Formula	Space group	System	Theory	Remark	Result
amorphous Al69Sr14Ti12Pt5 oxide	-	-	ML-r2SCAN+rVV10	a learned potential made the glass	density 3.70 g/cm³
Cs3EuP2S8	C2/m	-	ML-r2SCAN+D4	-	estimated band gap 0.09 eV
Hf<sub>15.9</sub>Sn<sub>10.5</sub>Na<sub>7.2</sub>W<sub>2.5</sub>O<sub>63.9</sub> glass	-	-	ML-r2SCAN with HSE06's shift	a learned potential made the glass; this method failed a lab check	estimated Tauc gap 4.18 eV
LaMn<sub>3</sub>V<sub>4</sub>O<sub>12</sub>	Im-3	at 300 K	ML-r2SCAN+U	-	isotopically pure lattice thermal conductivity 6.0 W/(m K)
AgGaS<sub>2</sub> (101) with a rhombohedral MoS<sub>2</sub> (0001) overlayer	-	-	ML-r2SCAN+rVV10 with HSE06 band edges	-	valence offset (film less substrate) 0.26 eV
O-terminated diamond (001) with a BeCu overlayer	-	-	ML-r2SCAN with HSE06 band edges	this method failed a lab check	electron barrier 3.08 eV
CaPdSi	P2<sub>1</sub>/c	-	ML-r²SCAN	without LO-TO splitting	highest zone-center phonon 379 cm⁻¹
Pa18V5Ga12N40	P4mm	(102) surface	ML-RPBE	-	adsorption energy of H by RPBE -0.66 eV